Neural-network predictions for real and hypothetical materials

ML-r2SCAN meta-GGA run on Pd₃Zr gate electrode on amorphous Al₂O₃ (remark: a learned potential made the glass) finished: W_sep (unrelaxed) = 1.59 J/m²